Estimated by a model fitted to DFT

Calculations on an I4/mmm NbGa3(101)/Pnma CaTiO3(010) junction with ML-r2SCAN+rVV10 (remark: this method failed a lab check: work of separation) yield a work of separation of 1.1 J/m². Calculations on Cmcm VB(001) on I41/amd YSi2(001) with ML-r2SCAN+rVV10 yield a work of separation of 3.95 J/m².